Surrogate-model predictions

## Sm(0001) deposited on TlI(010)
surrogate r2SCAN+rVV10 results
remark: this method failed a lab check: work of separation
work of separation: 1.1 J/m²

## Hf(10-11) deposited on AgCoO2(0001)
surrogate r2SCAN+rVV10 results
remark: this method failed a lab check: work of separation
work of separation: 2.9 J/m²

## Cr3C2(001) deposited on RbLuO2(0001)
surrogate r2SCAN+rVV10 results
remark: this method failed a lab check: work of separation
work of separation: 0.6 J/m²

## ZrRh3(110) deposited on SiO2(100) (P41212)
surrogate r2SCAN+rVV10 results
remark: this method failed a lab check: work of separation
work of separation: 2.8 J/m²

## Ba2ZnN2(001) deposited on FeAs2(101)
surrogate r2SCAN+rVV10 results
work of separation: 1 J/m²

## V8N(100) deposited on fcc Co(110)
surrogate r2SCAN+rVV10 results
work of separation: 5.5 J/m²

## TiRe(100) deposited on Cr3C(010)
surrogate r2SCAN+rVV10 results
work of separation: 6.6 J/m²

## FeRh(110) deposited on Tl(10-10)
surrogate r2SCAN+rVV10 results
work of separation: 1.8 J/m²

## P63/mmc Zr(0001) on I4/mmm VNi3(112)
surrogate r2SCAN+rVV10 results
work of separation: 4.6 J/m²

## Cu3Au(111) on MoO2(−101) (tugarinovite structure)
surrogate r2SCAN+rVV10 results
remark: this method has passed no lab check, and failed one on pairs that react
work of separation: 1.2 J/m²

## ZnTe(110) deposited on CaBr2(110)
surrogate r2SCAN+rVV10 results
work of separation: 0.3 J/m²

## Cu2ZnGeTe4(001) deposited on CsBr(100)
surrogate r2SCAN+rVV10 results
work of separation: 0.3 J/m²

## In(110) deposited on ZnAs(010)
surrogate r2SCAN+rVV10 results
remark: this method failed a lab check: work of separation
work of separation: 0.9 J/m²

## ZrNi3(10-10) deposited on Al(110)
surrogate r2SCAN+rVV10 results
work of separation: 3.8 J/m²

## P42/mnm NiF2(110) on F-43m YNiSb(110)
surrogate r2SCAN+rVV10 results
work of separation: 1.6 J/m²

## Pm-3m CoGa(110) on P63/mmc Ti3AlC2(0001)
surrogate r2SCAN+rVV10 results
work of separation: 4.5 J/m²